## Ca2TiIr3 [P63/mmc]
ML-r²SCAN results
heat of formation: -0.65 eV per atom

## MoO2(100) covered by Na(110)
ML-r2SCAN+rVV10 results
remark: this method failed a lab check
interface separation energy: 1.42 J/m²

## ScMn6Sn7 [R3m]
ML-r²SCAN results
estimated bandgap energy: 0.00 eV

## Zr2O3(CO3) [C2/m]
ML-r2SCAN+rVV10 results
CBM effective mass: 1.36 m_e

## Nb6W5Ir [Immm]
ML-r²SCAN results
bulk modulus B: 254 GPa

## CuAl3As2Se2 [P-4m2], (112) surface
ML-r²SCAN results
IP: 5.27 eV

## (0001)-oriented YBi(InO3)2 surface [R-3]
ML-r²SCAN results
IP: 4.88 eV

## K8MgCdAs2P2 [Cm]
ML-r2SCAN, quasi-harmonic to first order results
average linear CTE at 300 K (r2SCAN): 26.7 ppm/K

## NaSc3Sn3PF27 [P21]
ML-r²SCAN results
CBM effective mass: 1.87 m_e

## Cu2Al6O13 [C2/m]
ML-r²SCAN results
heat of formation: -2.43 eV per atom

## Li2Zr3O6(O2) [Cmcm]
ML-HSE results
low-frequency dielectric constant: 13.9

## TaXe8I7F56 [I4]
ML-r2SCAN+rVV10 results
bulk modulus B: 16.0 GPa